However they are worded, all statements below give machine-learned estimates of the named method's results, not calculations or measurements. Some random noise has been added.

The surrogate HSE06 value of the pairing energy for neutral pair from neutral constituents (> 0 is attractive) for an interstitial Hf atom adjacent to an interstitial Cu atom in MgO (Fm-3m, No. 225) is about 2.73 eV.
For the Br_O-As_O associate in bixbyite In2O3, the surrogate HSE06 Eb (isolated defects minus complex) for neutral pair from neutral constituents is 0.8 eV.
Our surrogate HSE06 estimate of the E_bind for neutral defects (> 0 is attractive) for a nearest-neighbor Bi_F–P_Ca pair in CaF2 (Fm-3m) is about 6.6 eV.
For the Eb for neutral defects (positive = bound) of the (Sb_{O}–Sb_{O}) defect complex in zinc monoxide, surrogate HSE06 yields 1.24 eV.
We report the surrogate HSE06 pair binding energy (neutral pair from neutral constituents, isolated defects minus complex) for a defect pair of a vanadium atom occupying an In lattice site and a W interstitial defect in zincblende indium(III) phosphide as 1.48 eV.
The surrogate HSE06 data give the binding energy (positive if they attract) (between neutral defects) for Ag replacing Si neighboring Cd replacing Si in β-Si3N4 as 0.4 eV.
Property: binding energy (positive if they attract) (between neutral defects); system: the Se–Si complex (SeSb–SiGa) in zinc-blende GaSb; surrogate HSE06 value: -0.5 eV.
For the complex binding energy (positive means attraction) for neutral pair from neutral constituents of Bi on Sc's site next to interstitial Cu in cubic Sc2O3 (Ia-3), surrogate HSE06 yields about 1.5 eV.
For carbon on the S sublattice as a nearest neighbour of a single bromine atom replacing S in ML WS2, we find the surrogate HSE06 neutral complex binding energy to be 2.6 eV.
The entry for In on Zr's site next to Sn on Zr's site in monoclinic ZrO2 (P21/c) records the surrogate HSE06 E$_{b}$ (> 0 is attractive) for neutral pair from neutral constituents as 0.4 eV.
Applied to a pair made of a Sc interstitial defect and a Zn interstitial defect in rutile (titania), surrogate HSE06 gives the binding energy (positive if they attract) (between neutral defects) as about -0.73 eV.
Surrogate HSE06 puts the complex binding energy (positive means attraction) for neutral pair from neutral constituents for the C_O-V_O associate in anatase TiO₂ at 2.26 eV.
The surrogate HSE06 prediction for the association energy (energy released on pairing, with all species neutral) of oxygen substituting for Se with one silver atom in place of a host Mo atom as its nearest neighbour in ML MoSe2 is 0.3 eV.
